Estimates, from a fitted model

For comparison, CeGa$_2$Ir$_3$ has an ML-estimated Debye temperature θ_D of 295 K.
For comparison, Mn$_{0.92}$Cu$_{0.08}$ has an ML-estimated Debye temperature θ_D of 455 K.
For comparison, EuPd$_2$O$_4$ has an ML-estimated Debye temperature θ_D of 341 K.
For comparison, Al8Co17Cr17Fe17Ni33Pd8 has an ML-estimated Debye temperature θ_D of 375 K.